Estimated by a model fitted to DFT

At the ML-HSE06 level, a complex of substitutional Be on the Si sublattice and an O_i interstitial in diamond cubic Si shows a binding energy evaluated at the conduction band's bottom of 0.17 eV.
At the ML-HSE06 level, substitutional palladium on the silicon sublattice paired with a V_Si vacancy in 4H-SiC [P63mc] (remark: shallow levels aren't counted) shows a position of the +1/0 level above the VBM of 0.34 eV.
At the surrogate HSE06 level, Cu at an interstitial site with As at a site normally held by O as its nearest neighbour in monoclinic HfO2 [P21/c] (remark: shallow levels aren't counted) shows a distance of the +1/0 level below the conduction band of 3.09 eV.
According to estimated HSE06, C on As's site next to Cl on As's site in zinc-blende AlAs has a binding energy of the complex formed via C_As(-1) + Cl_As(+2) → C_As–Cl_As(+1) of 0.74 eV.
According to estimated HSE06, Cr on Ge's site next to interstitial N in germanium has a charge-conserving binding energy for Cr_Ge(0) + N_i(0) → Cr_Ge–N_i(0) of 0.67 eV.
According to ML-HSE06, a complex of a C atom occupying an O site and a vacancy on the Zr site in monoclinic ZrO2 [P21/c] has a complex binding energy for total charge -2 of 3.85 eV.
According to ML-predicted HSE06, Ag on La's site next to In on La's site in hexagonal La2O3 has a fixed-charge binding energy (q = +1) of 0.46 eV.
According to estimated HSE06, an interstitial Fe atom with substitutional B on the Si site as its nearest neighbour in α-quartz SiO2 has a binding energy (positive if they attract) (B_Si(0) + Fe_i(+1) → B_Si–Fe_i(+1)) of 3.04 eV.
At the ML-HSE06 level, a nearest-neighbor pair of titanium replacing a calcium atom and molybdenum substituting for calcium in fluorite CaF2 shows a binding energy (positive if they attract) (Mo_Ca(+1) + Ti_Ca(+1) → Mo_Ca–Ti_Ca(+2)) of 0.05 eV.
According to estimated HSE06, diffusing S interstitials [+1] in SiGe, ordered as zinc blende (the real alloy is random) has an activation energy for migration of 1.53 eV.
At the estimated HSE06 level, Se migration by the vacancy mechanism in GeO2 [P3121] (α-quartz, on O's site, paired with a vacancy of O, charge +2) shows a migration barrier of 2.99 eV.
At the surrogate HSE06 level, an interstitial N atom in the first coordination shell of the C-on-O substitution in litharge-type SnO shows a complex binding energy, C_O(+4) + N_i(+1) + e⁻ → C_O–N_i(+4) of 2.62 eV.
According to estimated HSE06, a complex of a Ti_B substitution and the boron vacancy in hexagonal BN (remark: shallow levels aren't counted) has a transition level above valence band (0/-1) of 2.73 eV.
According to surrogate HSE06, Ta on Cd's site next to interstitial F in zinc-blende CdTe has a binding energy (positive if they attract) (between neutral defects) of 1.77 eV.
At the ML-HSE06 level, substitutional In on the Zr site paired with the La-on-Hf substitution at nearest-neighbour distance in HfZrO4 [Pc] (an ordered alloy) shows a binding energy (attraction positive) for In_Zr(0) + La_Hf(+1) → In_Zr–La_Hf(+1) of 0.89 eV.
At the ML-HSE06 level, the C_S-Na_Mo complex in bulk 2H-MoS2 shows a binding energy at E_F = the conduction band's bottom of -0.24 eV.
According to estimated HSE06, Be at a site normally held by Ga and H at an interstitial site on neighbouring sites in cubic GaAs has a binding energy for Be_Ga(-1) + H_i(-1) → Be_Ga–H_i(-2) of -0.12 eV.
According to surrogate HSE06, a complex of a F_N substitution and Ta in place of one Ga atom in wurtzite GaN has a complex binding energy, F_N(0) + Ta_Ga(+1) → F_N–Ta_Ga(+1) of 0.82 eV.
According to estimated HSE06, the K interstitial in the +1 charge state in rutile SnO2 has an activation energy for migration of 0.49 eV.
According to ML-predicted HSE06, the nearest-neighbour configuration of a single P atom replacing Al and interstitial H in wurtzite AlN (remark: shallow levels aren't counted) has a -1/-3 ionization level above the VBM of 5.4 eV.
At the ML-predicted HSE06 level, the interstitial Lu atom, q = +3 in anatase TiO2 shows an activation energy for migration of 1.62 eV.
At the estimated HSE06 level, Na on the Ga site paired with W substituting for Ga in crystalline InGaZnO4, with Ga and Zn ordered in rows shows a defect-pair binding energy for Na_Ga(-1) + W_Ga(+3) → Na_Ga–W_Ga(+2) of 1.49 eV.
At the ML-estimated r2SCAN level, Mg_Ag bound to a nearest-neighbour Ag vacancy in Ag [Fm-3m] (fcc) shows a migration barrier of 0.58 eV.
According to ML-r2SCAN, Te_O bound to a nearest-neighbour O vacancy carrying total charge +2 in MgO (rock-salt) has a migration barrier of 3.13 eV.